Estimates from a network trained on simulations for materials that may not exist.

At the ML-r2SCAN with HSE06 band edges level, a Rb_Cs center in CsCuF3 [I4/mcm] (remark: further charges may be stable) shows a (0/−1) defect level above the top of the valence band of 4.50 eV. At the ML-r2SCAN level, InAlP2 (001) contacted by HfZn2 shows an interface energy E_int of 0.06 J/m².